These calculated values have been blurred a little, so none is exact

compound  space group  system  theory  remark  result
4H-SiC  -  As_Si-O_i pair  approximate HSE06  -  transition level above valence band (+1/-1) 2.15 eV
wurtzite AlN  -  nearest-neighbor pair of an O atom occupying a N site and a Li_Al substitution  approximate HSE06  -  thermodynamic 0/-1 level above the valence band 1.35 eV
hexagonal La2O3  -  interstitial H  approximate HSE06  -  transition level above valence band (+1/-1) 3.07 eV
monoclinic ZrO2  -  Ba_Zr substitution  approximate HSE06  the host may rearrange around Ba_Zr(+1); a lower state of Ba_Zr(+1) may be missing; the host may rearrange around Ba_Zr(0)  thermodynamic +1/0 level above the valence band 0.55 eV
m-HfO2  -  1NN complex of the O vacancy with a single Zr atom replacing Hf  approximate HSE06  -  location of ε(+2/+1) above the valence band edge 2.93 eV
wurtzite BeO  P63mc  Li on Be's site next to Li on Be's site  approximate HSE06  -  ε(-1/-2) referenced to the valence band edge 1.88 eV
α-Al2O3  -  substitutional F on the O sublattice paired with Y on the Al site  approximate HSE06  -  +1/-1 level relative to the VBM 6.38 eV
wurtzite GaN  P63mc  nearest-neighbour configuration of Ca substituting for Ga and Be at a site normally held by Ga  approximate HSE06  the host may rearrange around Be_Ga–Ca_Ga(+1)  transition level above valence band (+1/0) 0.81 eV
cubic Sc2O3  Ia-3  Mg on Sc's site next to a vacancy of Sc  approximate HSE06  Mg_Sc–v_Sc(-4) may not be converged  ε(-1/-4) referenced to the valence band edge 2.04 eV
diamond  -  complex of Ge replacing a C atom and a P atom occupying a C site  approximate HSE06  at or just beyond a band edge in HSE06  thermodynamic 0/-1 level above the valence band 5.17 eV
β-Si3N4  -  one Ti atom in place of a host Si atom in the first coordination shell of C at a site normally held by N  approximate HSE06  -  transition level above valence band (-1/-2) 4.79 eV
zircon-type ZrSiO4  -  1NN complex of an interstitial H atom with a vacant O site  approximate HSE06  -  transition level above valence band (-2/-3) 6.32 eV
α-quartz SiO2  -  Mg_Si-Na_i pair  approximate HSE06  the host may rearrange around Mg_Si–Na_i(-3); Mg_Si–Na_i(-3) may not be converged; at or just beyond a band edge in HSE06  transition level above valence band (-1/-3) 8.18 eV
HfSiO4  I41/amd  nearest-neighbor pair of Ti in place of one Hf atom and substitutional B on the Si sublattice  approximate HSE06  -  ε(-1/-2) referenced to the valence band edge 3.99 eV
zinc-blende SiGe  F-43m  one P atom in place of a host Si atom and the V_Si defect side by side, an ordered alloy  approximate HSE06  P_Si–v_Si(+1) can rearrange into a lower defect; P_Si–v_Si can rearrange into a lower defect; at or just beyond a band edge in HSE06  +2/+1 charge-state transition energy above the VBM 0.07 eV
beta-Ga2O3  C2/m  extra, interstitial Ga atom beside substitutional C on the O sublattice  approximate HSE06  at or just beyond a band edge in HSE06  position of the +1/-1 level above the VBM 5 eV
rhombohedral LaAlO3  -  Hf on Al's site next to a vacancy of O  approximate HSE06  -  +2/+1 level, VBM-referenced 3.41 eV
diamond cubic Si  Fd-3m  one In atom in place of a host Si atom adjacent to Se at a site normally held by Si  approximate HSE06  at or just beyond a band edge in HSE06  transition level above valence band (0/-1) 1.47 eV
rutile GeO2  -  first-neighbour pair formed by one H atom in an interstitial position and substitutional F on the O site  approximate HSE06  at or just beyond a band edge in HSE06  +2/0 level relative to the VBM 3.41 eV
Hf0.5Zr0.5O2 in hafnia's polar orthorhombic form, with Hf and Zr in alternate (001) planes  -  La_Hf substitutional defect as a nearest neighbour of C at a site normally held by O  approximate HSE06  -  thermodynamic charge transition level (+1/-1) from the valence band 2.86 eV
bixbyite Y2O3  -  empty O lattice site paired with N occupying one O site at nearest-neighbour distance  approximate HSE06  -  +4/+2 level, VBM-referenced 1.9 eV
diamond-cubic Ge  Fd-3m  C in place of one Ge atom beside substitutional Bi on the Ge sublattice  approximate HSE06  -  ε(+1/0) above the valence band maximum 0.54 eV
h-BN  P63/mmc  O substituting for N  approximate HSE06  -  +1/0 ionization level above the VBM 4.85 eV
wurtzite ZnO  -  N at a site normally held by O as a nearest neighbour of N at a site normally held by O  approximate HSE06  -  ε(-1/-2) above the valence band maximum 2.44 eV